Source of all values: a machine-learned model estimating the named method's output, not calculations or measurements. Some random noise has been added.

Modelling Ba (110) on MgSiN₂ (100) with hydrogen at a coverage of 1 ML between them (remark: this method failed its lab check) with estimated r2SCAN+rVV10, one finds that the separation energy per unit area (after relaxation, impurity kept on the side that minimizes the energy) is about 1.7 J/m².
The segregation energy (negative when the best interface site is more stable than a site inside the semiconductor) that estimated r²SCAN assigns to a substitutional carbon atom at the Ge (100) face beneath a layer of FeGe (remark: an idealized interface) is -0.9 eV.
Result for Cl on Te's site next to La on Cd's site in zinc-blende CdTe (F-43m), estimated HSE06 level, binding energy (positive if they attract) (between neutral defects): about 0.46 eV.
Q: What is the estimated HSE06 interstitial detachment energy (cost of moving the added interstitial far from the cluster, all species neutral) for a monovacancy with four Zn substituted in its first shell in silicon with aluminum at an interstitial site attached? A: 3.0 eV.
In this work, the segregation energy per dopant atom for an extra chromium atom between lattice sites at the Ge (110) face beneath a layer of Mo₃Ge (A15) (remark: an idealized interface) at the estimated r²SCAN level is -2.4 eV.
Entry for W (110) on B-ended Mo₂B (001) with an amount of oxygen equivalent to 1/4 ML where the two meet (remark: not checked against measurements): estimated r²SCAN relaxed work of separation (impurity left on the energetically preferred surface) = 3.1 J/m².
The estimated HSE06 functional places the association energy (positive if bound) for neutral defects for a complex of boron on the zinc site and yttrium on the zinc site in B4 ZnO at 0.9 eV.
This section concerns the Ge_Si substitutional defect at the interface that Si (100) forms with ScNiGa₂ (remark: an idealized interface), whose dopant segregation energy in estimated r²SCAN is about 0.1 eV.
Checked the estimated HSE06 binding energy Eb for neutral pair from neutral constituents (isolated defects minus complex) for an interstitial Nb atom complexed with an interstitial vanadium atom in zincblende SiGe (F4̄3m, no. 216, modeled as an ordered alloy) and got about 0.93 eV.
Next is substitutional sulfur on the Si site at the interface that SiGe (100) forms with Ir₂Si (remark: an idealized interface), where estimated r²SCAN puts the segregation energy at -1.48 eV.
What does estimated r2SCAN+rVV10 give for the relaxed work of separation (impurity left on the energetically preferred surface) of the Nb (110)/Si-ended La₂SiO₅ (010) stack with chlorine at 5.7 atoms per nm² between the layers (remark: this method failed a lab check: a work of adhesion's change between two substrates)? 0.46 J/m².
